Compound & Symmetry & System & Method & Remark & E$_{c}$ − ε(-1/0) [eV] \\
\hline
YVO4 & I41/a & interstitial Y & ML-r2SCAN with HSE06 band edges & further charges may be stable & 0.53 \\
Ca$_{4}$Sb$_{2}$O & I4/mmm, no. 139 & tungsten on the antimony site (W$_{Sb}$) & ML-r2SCAN+rVV10 with HSE06 band edges & further charges may be stable & 0.79 \\
SrCuScSe2S & Cmcm & Mg on Sc's site & ML-HSE06 & further charges may be stable & 1.60 \\
SnZr$_{3}$O$_{8}$ & Immm, no. 71 & barium on the oxygen site (Ba$_{O}$) & ML-r2SCAN with HSE06 band edges & further charges may be stable & 0.77 \\
podlesnoite (BaCa$_{2}$(CO$_{3}$)$_{2}$F$_{2}$) & - & tellurium on the oxygen site (Te$_{O}$) & ML-r2SCAN with HSE06 band edges & further charges may be stable & 1.82 \\
Mg$_{3}$SiPN$_{5}$ & P2$_{1}$, no. 4 & magnesium interstitial (Mg$_{i}$) & ML-HSE06 & further charges may be stable & 0.71 \\
Pr2W3O12 & Pbcn & Al on Pr's site & ML-r2SCAN with HSE06 band edges & further charges may be stable; 4f levels left out & 0.42 \\
Zn$_{5}$OTe$_{4}$ & I$\bar{4}$m2, no. 119 & tellurium vacancy defect (Vac$_{Te}$) & ML-HSE06 & further charges may be stable & 0.25 \\
BaPdTeO$_{6}$ & P312, no. 149 & antimony on the tellurium site (Sb$_{Te}$) & ML-r2SCAN with HSE06 band edges & further charges may be stable & 2.39 \\
SrS & Pnma, no. 62 & arsenic on the sulfur site (As$_{S}$) & ML-r2SCAN+rVV10 with HSE06 band edges & further charges may be stable & 1.79 \\
AgCuAl$_{2}$Te$_{4}$ & I$\bar{4}$, no. 82 & oxygen on the tellurium site (O$_{Te}$) & ML-DD-RSH-CAM & further charges may be stable & 0.67 \\
BaCu$_{6}$Ge$_{2}$Se$_{8}$ & Pbcm, no. 57 & copper-on-barium antisite defect (Cu$_{Ba}$) & ML-r2SCAN with HSE06 band edges & further charges may be stable & 1.35 \\